Crystal  Space group  Functional  Static k value
YbTm3Sb4O16  P2_1, #4  ML-r²SCAN+U and HSE06  14
BeCN2  Pca21  ML-r2SCAN  8
Tl2CdSnTe4  I-42m, #121  ML-HSE06  28
HgH2PO4  P2_1/c, #14  ML-r²SCAN and r²SCAN+rVV10  8
YInO3  Pnma  ML-r²SCAN+U, with HSE06's ε∞  27
Sr2ZnMoN4  Pmn21  ML-r2SCAN  13
Cd2Al2O5  Ima2, #46  ML-r2SCAN  14
BaZnOTe  P6_3mc, #186  ML-r2SCAN  11
BaZnF4  Pnma, #62  ML-r2SCAN  12
CsTlCO3  P321  ML-r2SCAN  10
HgTeS3  Cc, #9  ML-r²SCAN and r²SCAN+rVV10  19
LiZn3InS5  P1, #1  ML-r²SCANh  8